A fitted model's guesses for known or invented materials (not simulated directly):

When SnMo(PO4)2 [P-3] is calculated with ML-r²SCAN+U, the d(log moment)/d(log volume) is 0.06.

When HfMo2O8 [P-31c] is calculated with ML-r²SCAN+U, the d(log moment)/d(log volume) is 0.05.

When V3InSr4O12 [#139] is calculated with ML-r²SCAN+U, the d(log moment)/d(log volume) is 0.61.

When Mn2Ce2O7 [#227] is calculated with ML-r²SCAN+U, the d(log moment)/d(log volume) is 0.39.

We ran ML-r2SCAN meta-GGA on Lu2ZnIr [P63/mmc] and found that its d(log moment)/d(log volume) is 0.89.

When V6Si2B [#189] is calculated with ML-r2SCAN meta-GGA, the d(log moment)/d(log volume) is 9.96.

We ran ML-r2SCAN meta-GGA on HfCrCoSe4 [#74] and found that its d(log moment)/d(log volume) is 0.53.

When IrCo2V [#123] is calculated with ML-r2SCAN meta-GGA, the d(log moment)/d(log volume) is 3.01.

We ran ML-r2SCAN meta-GGA on Pt28Ir4SnZn7 [#123] and found that its d(log moment)/d(log volume) is 5.60.

We ran ML-r²SCAN+U on CuYO3 [#2] and found that its d(log moment)/d(log volume) is 0.37.

When Ti2CuNiSb2 [R3m] is calculated with ML-r2SCAN meta-GGA, the d(log moment)/d(log volume) is 4.06.

When YIr [Pm-3m] is calculated with ML-r2SCAN meta-GGA, the d(log moment)/d(log volume) is 6.07.

We ran ML-r²SCAN+U on BaLaCoO4 [Cm] and found that its d(log moment)/d(log volume) is 0.41.

We ran ML-r2SCAN meta-GGA on FeZr8Te6 [Pmmn] and found that its d(log moment)/d(log volume) is 1.56.

When VTi3Se6 [#148] is calculated with ML-r2SCAN meta-GGA, the d(log moment)/d(log volume) is 1.27.

When Ag2FeGe [#123] is calculated with ML-r2SCAN meta-GGA, the d(log moment)/d(log volume) is 0.58.

When Rb2PtFe(CN)6 [I4/mmm] is calculated with ML-r2SCAN meta-GGA, the d(log moment)/d(log volume) is 0.09.

We ran ML-r2SCAN meta-GGA on CaTiFe4V4 [P4/mmm] and found that its d(log moment)/d(log volume) is 2.19.

We ran ML-r²SCAN+U on Sr3CeFe2Mo3O15 [C2] and found that its d(log moment)/d(log volume) is 0.17.

When SrCrAsO6 [C2] is calculated with ML-r²SCAN+U, the d(log moment)/d(log volume) is 0.52.

We ran ML-r2SCAN meta-GGA on GaCo4Mn2 [#194] and found that its d(log moment)/d(log volume) is 0.61.

We ran ML-r²SCAN+U on Mn5SnP6O24 [#1] and found that its d(log moment)/d(log volume) is 0.15.

We ran ML-r2SCAN meta-GGA on Ta3Al4Cr4Co6Ir6W [Cmcm] and found that its d(log moment)/d(log volume) is 1.60.

When Au3Al2Mn3Zr [#187] is calculated with ML-r2SCAN meta-GGA, the d(log moment)/d(log volume) is 0.56.

When CrPSe3S [C2/m] is calculated with ML-r²SCAN+rVV10, the d(log moment)/d(log volume) is 0.17.

When CoO(OH) [Pmn21] is calculated with ML-r²SCAN+U, the d(log moment)/d(log volume) is 0.66.

When BiPdV6 [#8] is calculated with ML-r2SCAN meta-GGA, the d(log moment)/d(log volume) is 4.57.

We ran ML-r2SCAN meta-GGA on Al8Cr4Y [#139] and found that its d(log moment)/d(log volume) is 1.03.

When CaLaMnNbO6 [Pc] is calculated with ML-r²SCAN+U, the d(log moment)/d(log volume) is 0.06.

We ran ML-r²SCAN+U on Sr2MoS2O2 [P21/c] and found that its d(log moment)/d(log volume) is 0.24.

When Ga2CoTa [#123] is calculated with ML-r2SCAN meta-GGA, the d(log moment)/d(log volume) is 3.82.